Properties predicted by machine learning for known or invented materials (not calculations):

We ran ML-DFT (r2SCAN) on Sc5Hf7CaN7 in Amm2, no. 38 and found that its free-carrier plasma frequency is 2.73 eV.
We ran ML-r2SCAN+rVV10 on amorphous Mo57Lu20Si15Al8 oxide (remark: a learned potential made the glass) and found that its formation energy is -2.71 eV/atom.
We ran ML-PBEsol with spin–orbit coupling on Fe3Cr in Pm-3n, no. 223 and found that its room-temperature resistivity is 32.7 uOhm cm.
We ran ML-DFT (r2SCAN) on AgH2F3 in C2/c, no. 15 and found that its electron effective mass m* is 0.56 mₑ.
We ran ML-hybrid DFT (HSE06) on HfNb2O7 in Pa-3 and found that its formation energy is -2.95 eV/atom.
When the (011) Cu2SrO4 surface in Fmmm, no. 69 is calculated with ML-r2SCAN+U, the VBM depth below vacuum is 5.82 eV.
When the Pd(111)/YVO4(110) (zircon structure) interface is calculated with ML-r2SCAN+rVV10 (remark: this method failed a lab check), the W_sep is 0.89 J/m^2.
When NiBr2 in R-3m is calculated with ML-DFT (r2SCAN), the estimated E_gap is 1.85 eV.